# A fitted model's guesses for materials that may not exist

ML-r2SCAN predicts that Pd₃NiGe₄ (space group No. 6) has a highest plasma frequency of 5.22 eV. ML-r2SCAN gives Al₂Ca₅Si (space group No. 140) a highest plasma frequency of 2.40 eV. ML-r2SCAN gives Ag₃Ni₇S₁₈ (space group No. 55) a highest plasma frequency of 1.55 eV. ML-r2SCAN gives Ga₂CuCa₃ (space group No. 123) a highest plasma frequency of 5.99 eV. ML-r2SCAN gives ZrHf₂Si (space group No. 63) a highest plasma frequency of 4.20 eV. ML-r2SCAN predicts that Sn₄Zn₄Sr₃ (space group No. 71) has a highest plasma frequency of 3.61 eV. ML-r2SCAN predicts that InYSi (space group No. 187) has a highest plasma frequency of 2.83 eV. ML-r2SCAN gives Rh₂Pt₂Y₂LaAc (space group No. 38) a highest plasma frequency of 4.18 eV. ML-r2SCAN gives Tb2Dy2SiPbO (space group I4/mmm) a highest plasma frequency of 2.70 eV. ML-r2SCAN predicts that Cu₂InNb₂Te₂Se₄ (space group No. 11) has a highest plasma frequency of 2.66 eV. ML-r2SCAN gives Rh₂Mo (space group No. 71) a highest plasma frequency of 7.69 eV. ML-r2SCAN predicts that NbSc₄Te₅ (space group No. 87) has a highest plasma frequency of 2.79 eV. ML-r2SCAN gives Al₂RuSc₂ (space group No. 127) a highest plasma frequency of 4.64 eV. ML-r2SCAN gives Pd₁₀Ir₉CuAlMn₆ (space group No. 166) a highest plasma frequency of 3.69 eV. ML-r2SCAN gives Nb₈NiPTe₈ (space group No. 32) a highest plasma frequency of 2.93 eV. ML-r2SCAN predicts that AuScCo₂ (space group No. 99) has a highest plasma frequency of 4.39 eV. ML-r2SCAN gives Zn₂Mg₃Ba (space group No. 191) a highest plasma frequency of 5.03 eV. ML-r2SCAN predicts that Ac8Te (space group P-62m) has a highest plasma frequency of 2.65 eV. ML-r2SCAN predicts that VGaGe12 (space group Amm2) has a highest plasma frequency of 1.55 eV. ML-r2SCAN gives Ga₈Nb₆Mg₃Y₉Ca₂ (space group No. 38) a highest plasma frequency of 2.12 eV. ML-r2SCAN predicts that Rh₂RuSnTi₂Ca₅ (space group No. 139) has a highest plasma frequency of 2.72 eV. ML-r2SCAN predicts that In₅Ag₃Ba₂ (space group No. 72) has a highest plasma frequency of 4.04 eV. ML-r2SCAN predicts that Nb₅Hf₂Sc₅ (space group No. 2) has a highest plasma frequency of 2.77 eV. ML-r2SCAN predicts that Pt₆Ni₇Cu₂Be₃Sc₁₀ (space group No. 115) has a highest plasma frequency of 4.29 eV.